# Approximate values from a learned model (not calculations)

- Pd4Cu5Zn (space group R3m, No. 160): ML-r²SCAN unscreened plasma frequency 5.8 eV
- ScTiZn4Ag2 (space group Cmcm): ML-r²SCAN unscreened plasma frequency 3.2 eV
- Pr2AlGe4 (space group Pnma), (001) surface: ML-r²SCAN electron work function 3.9 eV
- cubic NaBr(100) on top of tetragonal SnO2(100): ML-r²SCAN+rVV10 with HSE06 band edges Ev(NaBr) - Ev(SnO2) 1.3 eV
- trigonal HfS2(0001) on a rhombohedral RbLaS2(0001) substrate: ML-r²SCAN+rVV10 (remark: this method failed a lab check) work of separation per unit area 0.3 J/m^2
- RbPt4Ga4 (space group I4/m), (110) surface: ML-r²SCAN surface energy σ 0.7 J/m^2
- non-crystalline Al0.86La0.1B0.04O1.225N0.183: ML-r²SCAN+rVV10 (remark: a learned potential made the glass) E-modulus 143 GPa
- Ge3Bi4 (space group R-3m, No. 166): ML-optB88-vdW predicted band gap 0.0 eV
- Ba2CaZn16B2S22 (space group P3, No. 143): ML-HSE06 predicted band gap 3.3 eV
- ordered Hg0.25Zn0.75Se (space group Pmn21, No. 31), selenium-on-mercury antisite: ML-DD-RSH-CAM (remark: further charges may be stable) transition level ε(+/0) measured from the VBM 0.5 eV
- V2O3F (space group Cmcm, No. 63), (130) face, from the bulk band edges: ML-r²SCAN+U IP 5.4 eV
- Sc4GeAs2Se (space group P2/m, No. 10): ML-r²SCAN modulus of rigidity 56 GPa
- MnTi3O8 (space group Cmmm, No. 65), (110) face: ML-r²SCAN+U IP 7.6 eV
- cubic NaH(100) on top of rhombohedral InSe(0001): ML-r²SCAN+rVV10 with HSE06 band edges Ev(NaH) - Ev(InSe) 0.5 eV
- Mg(BF4)F (space group C2/c, No. 15): ML-r²SCAN isotope-pure κph at T = 300 K, averaged over directions (BTE, r2SCAN) 3.0 W m⁻¹ K⁻¹
- amorphous Mg52Te25Ti12Ta11 oxide: ML-r²SCAN (remark: a learned potential made the glass) formation energy E_f -2.5 eV atom⁻¹
- Nb2FeCuPt2Rh2 (space group Cmm2): ML-r²SCAN predicted band gap 0.0 eV
- LaGa2AsS3 (space group P-3): ML-r²SCAN+rVV10 hole eff. mass 0.8 m0
- non-crystalline Si0.57Sr0.38B0.05O1.16N0.29: ML-r²SCAN with HSE06's shift (remark: a learned potential made the glass; this method failed a lab check) predicted Tauc gap 5.2 eV
- CaZnS2 (space group P63mc, No. 186), nitrogen at the sulfur position: an ML model of the study of a defect (r²SCAN, against HSE06's band edges) (remark: further charges may be stable) ΔHf of the defect at EF = E_VBM + Eg/2 in its most favorable growth limit 1.9 eV
- non-crystalline (SiO2)0.619(B2O3)0.29(ZrO2)0.09: ML-r²SCAN (remark: a learned potential made the glass) static relative permittivity 4.2
- Ag3Sn in contact with InAlP2(001): ML-r²SCAN interfacial energy 0.6 J/m^2
- Mg2Sn9N10 (space group P-3m1, No. 164), (01-12) face: ML-r²SCAN ΔE_N* (r2SCAN) 1.0 eV
- BaMgZn6S8 (space group R3m, No. 160): ML-HSE06+D3 predicted band gap 3.0 eV